Properties predicted by machine learning for real and hypothetical materials (not first-principles results):

According to ML-HSE06, YCuOS in R-3m has an estimated energy gap of 2.7 eV.